Machine-learning estimates, not calculations

crystal	method	remark	work per unit area to separate the interface into two free surfaces [J m⁻²]
film of Pm-3m ThTe(111) on Fd-3m Ge(111)	ML-estimated r2SCAN+rVV10	this method failed a lab check: work of separation	2.53
film of Fm-3m Au(100) on Fm-3m YH2(111)	ML-estimated r2SCAN+rVV10	-	2.24